{"formula": "PtGe/ZnO (000-1) interface", "xc": "ML-r²SCAN with HSE06 band edges", "remark": "this method failed a lab check", "n-SBH [eV]": 0.15}
{"formula": "LuSi on ZnTe(001)", "xc": "ML-r²SCAN with HSE06 band edges", "remark": "this method failed a lab check", "n-SBH [eV]": 0.96}
{"formula": "Nb3In on Cd2SeTe(001)", "xc": "ML-r²SCAN with HSE06 band edges", "remark": "this method failed a lab check", "n-SBH [eV]": 0.07}
{"formula": "Sm/c-BN (110) interface", "xc": "ML-r²SCAN with HSE06 band edges", "remark": "this method failed a lab check; 4f levels left out", "n-SBH [eV]": 2.72}
{"formula": "Mg5Ga2/AlN (0001) interface", "xc": "ML-r²SCAN with HSE06 band edges", "remark": "this method failed a lab check", "n-SBH [eV]": 2.42}
{"formula": "CrP2/O-terminated diamond (100) interface", "xc": "ML-r²SCAN with HSE06 band edges", "remark": "this method failed a lab check", "n-SBH [eV]": 3.00}
{"formula": "Cu2As/diamond (100) interface", "xc": "ML-r²SCAN with HSE06 band edges", "remark": "this method failed a lab check", "n-SBH [eV]": 4.45}
{"formula": "ScGa2/InAs (100) interface", "xc": "ML-r²SCAN with HSE06 band edges", "remark": "this method failed a lab check", "n-SBH [eV]": -0.56}
{"formula": "LaCu2/Ga2AsP (110) interface", "xc": "ML-r²SCAN with HSE06 band edges", "remark": "this method failed a lab check", "n-SBH [eV]": 1.02}
{"formula": "YCu2/BAs (001) interface", "xc": "ML-r²SCAN with HSE06 band edges", "remark": "this method failed a lab check", "n-SBH [eV]": 1.08}
{"formula": "ZrNi3/InAs (110) interface", "xc": "ML-r²SCAN with HSE06 band edges", "remark": "this method failed a lab check", "n-SBH [eV]": -0.49}
{"formula": "YTe/AlGaN2 (10-10) interface", "xc": "ML-r²SCAN with HSE06 band edges", "remark": "this method failed a lab check", "n-SBH [eV]": 1.47}
{"formula": "RhGe/diamond (110) interface", "xc": "ML-r²SCAN with HSE06 band edges", "remark": "this method failed a lab check", "n-SBH [eV]": 4.30}
{"formula": "Ir/3C-SiC (100) interface", "xc": "ML-r²SCAN with HSE06 band edges", "remark": "this method failed a lab check", "n-SBH [eV]": 0.85}
{"formula": "ErAu2/SiGe (100) interface", "xc": "ML-r²SCAN with HSE06 band edges", "remark": "this method failed a lab check; 4f levels left out", "n-SBH [eV]": 0.41}
{"formula": "Pd2Si/In2AsP (110) interface", "xc": "ML-r²SCAN with HSE06 band edges", "remark": "this method failed a lab check", "n-SBH [eV]": -0.04}
{"formula": "Ni2In3/AlP (110) interface", "xc": "ML-r²SCAN with HSE06 band edges", "remark": "this method failed a lab check", "n-SBH [eV]": 0.89}
{"formula": "Sc3CoC4/AlSb (110) interface", "xc": "ML-r²SCAN with HSE06 band edges", "remark": "this method failed a lab check", "n-SBH [eV]": 0.80}
{"formula": "Sc3RuC4/O-terminated diamond (111) interface", "xc": "ML-r²SCAN with HSE06 band edges", "remark": "this method failed a lab check", "n-SBH [eV]": 3.89}
{"formula": "VPd2 on AlSb(110)", "xc": "ML-r²SCAN with HSE06 band edges", "remark": "this method failed a lab check", "n-SBH [eV]": 0.98}
{"formula": "Ti3Pt5/GaN (10-10) interface", "xc": "ML-r²SCAN with HSE06 band edges", "remark": "this method failed a lab check", "n-SBH [eV]": 0.71}
{"formula": "Y2In/AlN (10-10) interface", "xc": "ML-r²SCAN with HSE06 band edges", "remark": "this method failed a lab check", "n-SBH [eV]": 2.46}
{"formula": "Mo3Ge/AlGaN2 (0001) interface", "xc": "ML-r²SCAN with HSE06 band edges", "remark": "this method failed a lab check", "n-SBH [eV]": 1.65}
{"formula": "Au2Ga/Ge (111) interface", "xc": "ML-r²SCAN with HSE06 band edges", "remark": "this method failed a lab check", "n-SBH [eV]": 0.71}